1. Hg8Pb [I4/mmm], Pb and Hg on each other's sites, charge: 0: ML-r²SCAN+rVV10 site-exchange energy for two neighboring atoms 0.05 eV
2. selenium in palladium at 700 K: ML-r2SCAN free energy of grain boundary segregation -0.71 eV
3. Sr2IrAl [Amm2, #38]: ML-r²SCAN+rVV10 enthalpy of formation -0.37 eV/atom
4. dicobalt boride (130) surface [Fddd, #70]: ML-r2SCAN surface formation energy 2.68 J/m^2
5. BeGa2SiN4 [P-3m1, #164]: ML-r²SCAN+rVV10 Tr(κL)/3 of the isotopically pure material at 300 K (BTE, r2SCAN functional) 49 W m⁻¹ K⁻¹
6. TlY(AsO4)2 [Cm]: ML-r²SCANh ε(0) 11.3
7. BaZnHgTe3 [P1, #1]: ML-r²SCAN+rVV10 Tr(κL)/3 of the isotopically pure material at 300 K (BTE, r2SCAN functional) 0.44 W m⁻¹ K⁻¹
8. GaZn in contact with Al2O3: ML-r2SCAN (remark: a learned potential made the glass) work of separation with slabs frozen at the interface geometry 0.75 J/m^2
9. monoclinic Zn2V2O7(021)/rhombohedral Bi2Te3(0001) stack: ML-r²SCAN+rVV10 with HSE06 band edges hole barrier from the film into the substrate -3.02 eV
10. tetragonal Ag2BaGeS4(100)/hexagonal BaH2(0001) [4H polytype] stack: ML-r²SCAN+rVV10 with HSE06 band edges hole barrier from the film into the substrate 0.98 eV
11. Ba2NiZn3Ge4 [P-4m2, #115]: ML-r2SCAN plasma frequency 4.31 eV
12. Li2AuNpO6 [C2/m]: ML-r2SCAN hole mass 2.02 m_e